Machine-learning estimates, not calculations

Formula	Symmetry	System	Functional	Result
zinc-blende GaSb	-	interstitial P with charge -1	ML-predicted r2SCAN	long-range migration barrier 0.78 eV
3C-SiC	-	Cd_C-V_C pair, q = +2	ML-estimated r2SCAN	long-range migration barrier 5.42 eV
monoclinic HfO2	-	vacant hafnium site beside lutetium substituting for hafnium	estimated HSE06	pair binding energy for a Fermi level at the host's own trapped hole's level 0.09 eV
tungstenite (WS2)	P63/mmc	Li on the W sublattice immediately neighbouring substitutional C on the S site	ML-predicted HSE06	binding energy with pair and constituents neutral 1.41 eV